formula; space group; case; functional; remark; result
Mg2SiO4 (100) grown on TiO2 (100) [P42/mnm]; -; -; ML-r2SCAN+rVV10; this method failed a lab check; W_sep 1.0 J/m^2
Sr3Fe4Ga6O24; No. 2; -; ML-r2SCAN+U; -; CBM effective mass 10 m₀
Ti15Sb4C5N6; No. 38; -; ML-r²SCAN; -; K0 168 GPa
Tl2TiSn3O9; No. 176; neutral point defect v(O), O-rich; ML-HSE; -; formation energy 3.7 eV
ordered BaMg2Sb0.5As1.5; No. 164; -; ML-r2SCAN+rVV10; -; E_f -1.1 eV per atom
a-Hf0.88Ba0.12Ox; -; -; ML-r²SCAN; a learned potential made the glass; ε(0) 18
AgInTeO6; No. 15; -; ML-HSE; -; predicted band gap 1.8 eV
ErAuSn (100) grown on WS2 (0001); -; -; ML-r2SCAN+rVV10; this method failed a lab check; W_sep 0.6 J/m^2
CaAl9V3O23; No. 10; -; ML-r2SCANh; without LO-TO splitting; top zone-centre optical mode 1053 cm^-1
ScAl7Mo16O44; No. 1; -; ML-r2SCANh; -; E_f -2.4 eV per atom
Sn4Pt; No. 166; -; ML-r²SCAN; -; resistivity ρ at 300 K 17 uOhm cm
Zn(0001) on LaOBr(001) (matlockite structure); -; -; ML-r2SCAN+rVV10 with HSE06 band edges; -; barrier height ΦBn 1.5 eV
NiRh3Se8; No. 12; interchange of one Rh atom and one Ni atom, charge: 0; ML-r2SCAN+rVV10; -; swap energy ΔE_swap for two nearby atoms 0.2 eV
Sc2Ti4ZnIn; No. 63; -; ML-r²SCAN; -; E_f -0.2 eV per atom
Fr2LuAgBr6; No. 225; -; ML-r2SCAN+rVV10; -; effective mass of holes 0.9 m₀
ordered Rb2Zn0.5Cd0.5I2Cl2; No. 2; -; ML-r²SCAN; -; predicted band gap 3.4 eV